Task: estimate the ML-DFT (r2SCAN) result for the a-SiO2/Ta3Be interface (remark: a learned potential made the glass; this method failed a lab check).
Answer: effective work function 4.04 eV

Q: What does ML-DFT (r2SCAN) give for the a-Al2O3/crystalline W3TiC4 interface (remark: a learned potential made the glass)?
A: The unrelaxed work of adhesion is 1.07 J m⁻².